Rough figures, taken from calculations and perturbed at random.

Approximate hybrid DFT (HSE06) predicts the binding energy (energy cost of separating the pair) for Mg_Hf (q = -2) + Ta_Hf (q = 0) → (Mg_Hf-Ta_Hf) (q = -2) for the Mg-Ta pair (Mg_Hf–Ta_Hf) in ordered Hf₀.₅Zr₀.₅O₂ (Pc, no. 7, an ordered alloy) to be about 0.01 eV.
We consider the N-P pair (N_C–P_Si) in 4H-carborundum (P6₃mc, no. 186), for which the approximate DFT (r2SCAN) binding energy (energy cost of separating the pair) for N_C (q = +1) + P_Si (q = +1) → (N_C-P_Si) (q = +2) is -1.22 eV.
Going by approximate r²SCAN+rVV10 with HSE06 band edges, the conduction-band offset (MoSe₂ minus Bi₂MoO₆) for the MoSe₂(0001)/Bi₂MoO₆(100) heterointerface should be 0.32 eV.
In approximate r²SCAN+rVV10 with HSE06 band edges, the valence-band offset (GaS minus Cu₂WS₄) associated with Cu₂WS₄/GaS bilayer (remark: this method failed a lab check: barrier for holes) is -0.72 eV.
The table lists the approximate r²SCAN+rVV10 work per unit area to separate the interface into two free surfaces for Pm-3m ScPd3(111) on P4/mmm TiAl(101) as about 4.35 J/m^2.
With approximate DFT (r2SCAN), the upper bound on the migration barrier in the (0 0 1) plane for the N–vacancy pair moving on the O sublattice in θ-aluminum(III) oxide (charge state -1) (remark: At the highest saddle the closed shell isn't the lowest electronic state) is about 5.41 eV.
